Within ML-r2SCAN meta-GGA, orthorhombic KDySe2O8 in Pbcn, No. 60 is found to have a distance to the next valence band of 0.00 eV.
Within ML-r2SCAN+rVV10, RbAg2TmBr6 in R3 is found to have a distance to the next valence band of 0.01 eV.
orthorhombic TbZn2PSe3 in Pnma, No. 62 was studied in ML-r2SCAN meta-GGA, where its distance to the next valence band equals 0.00 eV.
Within ML-r2SCAN meta-GGA, monoclinic SrInNbO5 in C2/c, No. 15 is found to have a distance to the next valence band of 0.14 eV.
Within ML-r2SCAN meta-GGA, trigonal Rb3Lu(LaO3)2 in P-3m1, No. 164 is found to have a distance to the next valence band of 0.00 eV.
Within ML-r2SCAN meta-GGA, triclinic Cs3VSn2O6 in P-1, No. 2 is found to have a distance to the next valence band of 0.40 eV.
SrSc2S4 in Pnma was studied in ML-r2SCAN+rVV10, where its distance to the next valence band equals 0.05 eV.
ScB3O6 in Ibam was studied in ML-r2SCAN meta-GGA, where its distance to the next valence band equals 0.29 eV.
Within ML-r2SCAN+rVV10, monoclinic Zr(NH2)2Bi2 in C2/m, No. 12 is found to have a distance to the next valence band of 0.89 eV.
triclinic TlNb4Br11 in P1, No. 1 was studied in ML-r2SCAN+rVV10, where its distance to the next valence band equals 0.43 eV.
monoclinic SrAgScS3 in P2_1/m, No. 11 was studied in ML-r2SCAN meta-GGA, where its distance to the next valence band equals 0.43 eV.
monoclinic Ag2Hf4O9 in C2/m, No. 12 was studied in ML-r2SCAN meta-GGA, where its distance to the next valence band equals 0.04 eV.